Approximate values from a learned model (not first-principles results).

compound  symmetry  theory  remark  result
Zr–Y–O glass (21.1 at.% Zr, 14.7 at.% Y and 64.2 at.% O)  -  ML-r²SCAN+rVV10  a learned potential made the glass  dens. 5.38 g/cm^3
Ra2MgUO6  P21/c  ML-r²SCAN+U  -  effective mass of holes 2.98 m0
GaGeAsTeSe glass (atomic ratio Ga:Ge:As:Te:Se = 9:23:38:20:10)  -  an ML model of a learned potential  -  dens. 4.96 g/cm^3
yttrium(0001) on a tin dioxide (110) (rutile structure) substrate  -  ML-r²SCAN+rVV10  this method failed a lab check  ideal work of separation 4.41 J m⁻²
AsBaLi  No. 194  ML-r²SCAN  -  me* 0.44 m0
Al2RhZn(10-12) surface  No. 164  ML-r²SCAN  -  work function φ 4.41 eV
Li6Er(BO3)3  P21/c  ML-r²SCAN  -  bulk elastic modulus 86 GPa
Zr–W–O glass (29.9 at.% Zr, 2.6 at.% W and 67.5 at.% O)  -  ML-r²SCAN  a learned potential made the glass  static relative permittivity 23.0